Estimated by a model fitted to DFT

ML-predicted hybrid DFT (HSE06) predicts that P on C's site next to interstitial Cr in C (Fd-3m) (remark: shallow levels aren't counted) has a (0/1−) acceptor level below the conduction band of 0.84 eV.
ML-hybrid DFT (HSE06) predicts that the nitrogen-gold pair (N_C–Au_C) in 4H-silicon carbide has a pair binding energy (positive if bound) for (Au_C-N_C)²⁻ from Au_C³⁻ + N_C¹⁺ of 1.59 eV.
ML-hybrid DFT (HSE06) gives the sodium-fluorine pair (Na_Y–F_O) in cubic yttrium oxide (Ia3̄, cubic) (remark: shallow levels aren't counted) a (1+/0) donor level above the valence band of 0.74 eV.
ML-hybrid DFT (HSE06) gives the cobalt-scandium pair (Coᵢ–Sc_Ga) in GaN (gallium nitride) a pair binding energy (positive if bound) for (Sc_Ga-Coᵢ)¹⁺ from Sc_Ga⁰ + Coᵢ¹⁺ of 0.27 eV.
ML-predicted hybrid DFT (HSE06) gives Ca on Sn's site next to Si on O's site in rutile SnO2 (P42/mnm) a pair binding energy (positive if bound) for n-type limit, E_F = E_c of 0.92 eV.
ML-predicted hybrid DFT (HSE06) predicts that iron interstitial migration in ZnO (zinc oxide) (q=+2) has a migration barrier of 1.01 eV.
ML-predicted hybrid DFT (HSE06) predicts that the copper-cadmium pair (Cuᵢ–Cd_La) in rhombohedral lanthanum aluminate (R3̄c, rhombohedral) has a pair binding energy (positive if bound) for (Cd_La-Cuᵢ)²⁺ from Cd_La⁰ + Cuᵢ²⁺ of 1.14 eV.
ML-estimated hybrid DFT (HSE06) gives the boron-gold pair (B_Ge–Au_Ge) in Ge (germanium) a pair binding energy (positive if bound) for (Au_Ge-B_Ge)⁰ from Au_Ge⁰ + B_Ge¹⁻ + h⁺ of 0.04 eV.
ML-predicted hybrid DFT (HSE06) gives the vacancy-tantalum pair (V_In–Ta_In) in bixbyite indium oxide (remark: shallow levels aren't counted) a (3+/2+) triple donor level below the conduction band of 2.45 eV.
surrogate hybrid DFT (HSE06) predicts that As on O's site next to As on Si's site in α-quartz SiO2 (P3221) (remark: shallow levels aren't counted) has a (2+/1+) double donor level above the valence band of 1.43 eV.
estimated hybrid DFT (HSE06) gives C on As's site next to Zn on B's site in c-BAs a pair binding energy (positive if bound) for neutral defects of 1.32 eV.
ML-estimated DFT (r2SCAN) gives V_Si-mediated F_Si diffusion in cubic CoSi₂ (cobalt disilicide) (Fm3̄m, cubic) (fluorite-type) a migration barrier of 1.9 eV.
surrogate hybrid DFT (HSE06) gives the nitrogen-cadmium pair (N_O–Cd_Zr) in monoclinic zirconia (P2₁/c, monoclinic) (remark: shallow levels aren't counted) a (2+/1+) double donor level above the valence band of 1.99 eV.
ML-hybrid DFT (HSE06) gives the zinc-phosphorus pair (Zn_Al–P_Al) in AlAs (aluminum arsenide) (remark: shallow levels aren't counted) a (0/1−) acceptor level above the valence band of 1.58 eV.
surrogate hybrid DFT (HSE06) predicts that Sn on Ga's site next to interstitial Ni in β-Ga2O3 (C2/m) has a pair binding energy (positive if bound) for (Sn_Ga-Niᵢ)³⁺ from Sn_Ga¹⁺ + Niᵢ²⁺ of -0.97 eV.
estimated hybrid DFT (HSE06) gives the vacancy-iron pair (V_O–Fe_Al) in sapphire (alumina) (remark: shallow levels aren't counted) a (2−/3−) triple acceptor level below the conduction band of 0.29 eV.